Surrogate-model predictions

{"formula": "cubic Cs(110)/orthorhombic Pd3Te2(110) interface", "xc": "estimated r2SCAN+rVV10", "interface separation energy [J m⁻²]": 1.29}
{"formula": "cubic Fe3Al(100)/cubic SrO(100) interface", "xc": "estimated r2SCAN+rVV10", "remark": "this method failed a lab check: work of separation", "interface separation energy [J m⁻²]": 1.34}
{"formula": "hexagonal NiAs(10-11)/tetragonal NbRu(101) interface", "xc": "estimated r2SCAN+rVV10", "interface separation energy [J m⁻²]": 3.52}
{"formula": "trigonal Pr2O3(0001)/cubic CaF2(111) interface", "xc": "estimated r2SCAN+rVV10", "interface separation energy [J m⁻²]": 1.51}